Calculated results with some random noise added

| Compound | Case | Functional | Remark | (+3/+1) CTL above the VBM [eV] |
|---|---|---|---|---|
| zinc-blende SiC | Va_C-H_i complex | approximate HSE06 | the atom fills the vacancy | 0.44 |